Estimated by a model fitted to DFT

Crystal & Symmetry & System & Theory & Migration barrier [eV] \\
\hline
zinc blende GaP & - & interstitial Br (Br$_{\mathrm{i}}$) diffusion, singly positive & ML-predicted DFT-r2SCAN & 1.27 \\
garnet Y$_{3}$Al$_{5}$O$_{12}$ & - & interstitial Hf (Hf$_{\mathrm{i}}$) diffusion, doubly positive & ML-estimated DFT-r2SCAN & 1.21 \\
zinc blende CdTe & - & interstitial He (He$_{\mathrm{i}}$) diffusion, net charge 0 & ML-DFT-r2SCAN & 0.56 \\
ZnTe & F-43m & Si migration by the vacancy mechanism, zinc-blende, on Zn's site, paired with a vacancy of Zn, charge 0 & ML-estimated DFT-r2SCAN & 1.86 \\
Cu2O & Pn-3m & Mo migration by the interstitial mechanism, cuprite, charge +3 & ML-estimated DFT-r2SCAN & 0.92 \\
rutile TiO$_{2}$ & - & diffusion of Ti-site Zn via Ti vacancies, net charge -4 & ML-estimated DFT-r2SCAN & 1.73 \\
rhombohedral LaAlO$_{3}$ & - & interstitial Ge (Ge$_{\mathrm{i}}$) diffusion, doubly negative & ML-DFT-r2SCAN & 1.27 \\
rutile GeO$_{2}$ & - & interstitial vanadium diffusion, singly positive & ML-DFT-HSE06 & 1.01 \\
4H-SiC & - & interstitial W (W$_{\mathrm{i}}$) diffusion, net charge +4 & ML-estimated DFT-r2SCAN & 2.07 \\
GaN & P63mc & Te migration by the vacancy mechanism, wurtzite, on N's site, paired with a vacancy of N, charge +2 & ML-DFT-r2SCAN & 4.3 \\
MgO & Fm-3m & Cr migration by the interstitial mechanism, rock-salt, charge +2 & ML-predicted DFT-HSE06 & 0.67 \\
rhombohedral LiTaO$_{3}$ & - & diffusion of O-site I via O vacancies, triply positive & estimated DFT-r2SCAN & 2.5 \\
HfO2 & P21/c & Pd migration by the interstitial mechanism, monoclinic, charge +3 & ML-DFT-r2SCAN & 3.5 \\
bulk 2H-MoS$_{2}$ & - & interstitial Ta (Ta$_{\mathrm{i}}$) diffusion, triply positive & ML-DFT-r2SCAN & 1.54 \\
zinc blende AlAs & - & diffusion of As-site Cl via As vacancies, triply positive & ML-estimated DFT-r2SCAN & 2.39 \\
diamond-cubic Si & - & diffusion of Si-site Mg via Si vacancies, doubly negative & ML-estimated DFT-HSE06 & 1.94 \\
tetragonal SnO & - & interstitial Ta (Ta$_{\mathrm{i}}$) diffusion, triply positive & ML-estimated DFT-HSE06 & 1.08 \\
In2O3 & Ia-3 & Ta migration by the interstitial mechanism, bixbyite, charge +3 & ML-predicted DFT-r2SCAN & 1.81 \\
zinc blende BN & - & diffusion of B-site Y via B vacancies, triply negative & surrogate DFT-HSE06 & 3.82 \\
bixbyite Sc$_{2}$O$_{3}$ & - & diffusion of O-site C via O vacancies, net charge 0 & surrogate DFT-HSE06 & 2.04 \\
β-Ga$_{2}$O$_{3}$ & - & diffusion of O-site Te via O vacancies, doubly positive & surrogate DFT-r2SCAN & 2.76 \\
diamond-cubic C & - & interstitial Al (Al$_{\mathrm{i}}$) diffusion, singly negative & estimated DFT-r2SCAN & 3.47 \\
zinc blende ZnSe & - & diffusion of Se-site Br via Se vacancies, triply positive & surrogate DFT-HSE06 & 1.54 \\
BAs & F-43m & Au migration by the interstitial mechanism, zinc-blende, charge +1 & estimated DFT-r2SCAN & 1.19 \\
corundum Al$_{2}$O$_{3}$ & - & diffusion of Al-site P via Al vacancies, singly negative & ML-DFT-HSE06 & 2.7 \\
orthorhombic YF$_{3}$ & - & interstitial B (B$_{\mathrm{i}}$) diffusion, singly negative & surrogate DFT-r2SCAN & 1.05 \\
rutile SnO$_{2}$ & - & interstitial Ta (Ta$_{\mathrm{i}}$) diffusion, net charge +4 & ML-DFT-r2SCAN & 1.24 \\
zinc blende GaSb & - & diffusion of Ga-site Sr via Ga vacancies, doubly negative & surrogate DFT-HSE06 & 2.1 \\
diamond-cubic Ge & - & interstitial Cu (Cu$_{\mathrm{i}}$) diffusion, net charge 0 & ML-DFT-HSE06 & 0.14 \\
orthorhombic NiSi & - & diffusion of Si-site Pd via Si vacancies & ML-estimated DFT-r2SCAN & 1.76 \\
ZnO & P63mc & vanadium migration by the interstitial mechanism, wurtzite, charge +5 & surrogate DFT-HSE06 & 1.6 \\
bcc Nb & - & diffusion of Nb-site Re via Nb vacancies & ML-estimated DFT-r2SCAN & 1.64 \\